ML-r2SCAN gives AgMoPO6 (P-31c) a bulk over shear modulus of 3.09.
ML-r2SCAN gives NiY₂Zn₆ (P6/mmm) a bulk over shear modulus of 2.23.